ML-DD-RSH-CAM predicts that fluorine incorporated on the sulfur sublattice in Cr2 K3 S6 Sc1 in C2/m (remark: further charges may be stable) has a transition level above valence band (+1/0) of 2.4 eV.
ML-r2SCAN with HSE06 band edges predicts that a germanium self-interstitial in Al1 Ge1 in Pbca (remark: further charges may be stable) has a transition level above valence band (+1/0) of 0.5 eV.
ML-HSE06 predicts that hydrogen incorporated on the oxygen sublattice in In2 O4 Zn1 in Fd-3m (remark: further charges may be stable) has a transition level above valence band (+1/0) of 2.9 eV.
ML-HSE06 predicts that an yttrium vacancy in Ga1 O6 Y3 in R-3 (remark: further charges may be stable) has a transition level above valence band (+1/0) of 1.3 eV.
ML-HSE06 gives iodine incorporated on the tellurium sublattice in Cd2 Hg1 Te3 in Cmc2<sub>1</sub> (remark: further charges may be stable) a transition level above valence band (+1/0) of 1.0 eV.
ML-r2SCAN+rVV10 with HSE06 band edges predicts that thulium incorporated on the mercury sublattice in Cu2 Hg1 Se1 Si1 Te3 in Cm (remark: further charges may be stable; 4f levels left out) has a transition level above valence band (+1/0) of 0.7 eV.
ML-HSE06 gives vanadium incorporated on the aluminum sublattice in Al1 Ca1 Ga1 O4 in Ccc2 (remark: further charges may be stable) a transition level above valence band (+1/0) of 3.4 eV.
ML-r2SCAN with HSE06 band edges predicts that oxygen on the fluorine site in F2 O3 W1 Zn1 in Cmcm (remark: further charges may be stable) has a transition level above valence band (+1/0) of 0.8 eV.
ML-HSE06 predicts that antimony incorporated on the silicon sublattice in B3 Si1 in Imma (remark: further charges may be stable) has a transition level above valence band (+1/0) of 2.0 eV.
ML-r2SCAN with HSE06 band edges gives yttrium incorporated on the barium sublattice in Ba1 O6 Pd1 Te1 in P312 (remark: further charges may be stable) a transition level above valence band (+1/0) of 2.2 eV.
ML-r2SCAN with HSE06 band edges predicts that chlorine incorporated on the oxygen sublattice in Ge1 K2 O3 in P2<sub>1</sub>2<sub>1</sub>2<sub>1</sub> (remark: further charges may be stable) has a transition level above valence band (+1/0) of 3.5 eV.
ML-r2SCAN with HSE06 band edges predicts that magnesium incorporated on the copper sublattice in Cu1 Ga1 S1 Se1 in I2<sub>1</sub>2<sub>1</sub>2<sub>1</sub> (remark: further charges may be stable) has a transition level above valence band (+1/0) of 1.7 eV.
ML-HSE06 predicts that magnesium incorporated on the copper sublattice in Cu10 S13 Te4 in Cm (remark: further charges may be stable) has a transition level above valence band (+1/0) of 1.2 eV.
ML-HSE06 predicts that oxygen incorporated on the nitrogen sublattice in C2 Hf1 N5 Sc1 in Cmcm (remark: further charges may be stable) has a transition level above valence band (+1/0) of 2.9 eV.
ML-HSE06 predicts that interstitial H in In6WO12 in R-3 (remark: further charges may be stable) has a transition level above valence band (+1/0) of 3.6 eV.
ML-r2SCAN with HSE06 band edges predicts that nickel incorporated on the tantalum sublattice in O4 Sc1 Ta1 in Pnc2 (remark: further charges may be stable) has a transition level above valence band (+1/0) of 1.0 eV.